# Learned estimates of DFT results for real and hypothetical materials

Calculations on amorphous Ge25Sb13Te30S32 with ML-r2SCAN with HSE06's shift (remark: a learned potential made the glass; this method failed a lab check) yield a predicted Tauc bandgap Eg of 0.94 eV.

Calculations on orthorhombic perovskite-type LaGaO3(010) covered by Cr(110) with ML-r2SCAN+rVV10 (remark: this method failed a lab check) yield a separation work of 3.06 J/m^2.

Calculations on Cu(111) on RhSi(110) (FeSi structure) with ML-r2SCAN+rVV10 (remark: this method failed a lab check) yield a separation work of 2.98 J/m^2.

With ML-r2SCAN+rVV10, we obtain for Ta-terminated TaN(0001) (ε-TaN type) covered by Rh(001) (remark: this method failed a lab check) a separation work of 6.59 J/m^2.

With ML-r2SCAN, we obtain for tetragonal Li2ZnNi2Pt9 [P4/mmm] a predicted electronic band gap of 0.00 eV.

With ML-r2SCAN, we obtain for hexagonal Y3InC [P63/mmc] a shear modulus of elasticity of 48.9 GPa.

With ML-r2SCAN, we obtain for Al in dilute solid solution in bcc Zn a solution energy relative to the elemental solute of 0.07 eV.

With ML-r2SCAN, we obtain for a neutral oxygen-site vacancy in monoclinic CuWO4 [P2/c] (O-rich) an energy of formation of 3.23 eV.